Rough figures, taken from calculations and perturbed at random

## rutile TiO2, Nb_Ti-Mg_Ti complex
approximate HSE results
remark: sensitive to the host's soft mode
E_bind for neutral pair from neutral constituents (energy released on pairing): 3.03 eV

## Hf1 O4 Zr1 (space group Pc), Y_Zr-Al_Hf complex, long-range-ordered alloy
approximate HSE results
remark: the host may rearrange around Al_Hf–Y_Zr(0)
E_bind for neutral pair from neutral constituents (energy released on pairing): 1.33 eV

## Ga1 In1 O4 Zn1 (space group P2/m), V_In-Si_Ga complex, long-range-ordered alloy
approximate HSE results
remark: Si_Ga–v_In(0) can rearrange into a lower defect; Si_Ga–v_In can rearrange into a lower defect; the host may rearrange around v_In(0)
E_bind for neutral pair from neutral constituents (energy released on pairing): 2.17 eV

## m-ZrO2, H_i-F_i complex
approximate HSE results
remark: F_i–H_i can rearrange into a lower defect; the host may rearrange around F_i(0); F_i can rearrange into a lower defect
E_bind for F_i^0 + H_i^+1 → (F_i-H_i)^+1 (energy released on pairing): 0.64 eV

## sapphire (Al2O3), Ga_Al-Ca_Al complex
approximate HSE results
remark: some electrons of Ca_Al–Ga_Al(-3) may be the host's own; some electrons of Ga_Al(-2) may be the host's own
E_bind for EF at the CBM (energy released on pairing): -0.1 eV

## baddeleyite-type HfO2, La_Hf-C_O complex
approximate HSE results
E_bind for neutral pair from neutral constituents (energy released on pairing): 2.96 eV

## cassiterite (SnO2), Zn_Sn-In_Sn complex
approximate HSE results
E_bind for In_Sn^-1 + Zn_Sn^-1 → (In_Sn-Zn_Sn)^-2 (energy released on pairing): -0.18 eV

## α-quartz SiO2 (space group P3221), As on Si's site next to Zr on Si's site
approximate HSE results
E_bind for EF at the VBM (energy released on pairing): 0.04 eV